These calculated values have been blurred a little, so none is exact

approximate HSE06 run on wurtzite GaN [P63mc], Mn on Ga's site next to interstitial Li finished: pairing energy (positive if bound) for (Mn_Ga-Li_i)^2+ formed from Mn_Ga^+ + Li_i^+ = -0.13 eV
approximate HSE06 run on hafnium oxide [Pca2_1, no. 29], titanium-carbon pair (Ti_Hf–C_O) finished: pairing energy (positive if bound) for (C_O-Ti_Hf)^3- formed from C_O^2- + Ti_Hf^- = -0.67 eV
approximate HSE06 run on 4H-SiC [P63mc], S on C's site next to a vacancy of C finished: pairing energy (positive if bound) for (S_C-V_C)^3+ formed from S_C^2+ + V_C^+ = -0.7 eV
approximate HSE06 run on alpha-quartz SiO2 [P3221], S on O's site next to S on O's site finished: pairing energy (positive if bound) for neutral defects = 0.69 eV
approximate HSE06 run on α-alumina, germanium-carbon pair (Ge_Al–C_O) (remark: C_O–Ge_Al(-3) has rearranged away from the named sites) finished: pairing energy (positive if bound) for (C_O-Ge_Al)^3- formed from C_O^2- + Ge_Al^- = 0.63 eV
approximate HSE06 run on c-silicon, divacancy (V_Si–V_Si) finished: pairing energy (positive if bound) for (V_Si-V_Si)^0 formed from V_Si^0 + V_Si^0 = 2.25 eV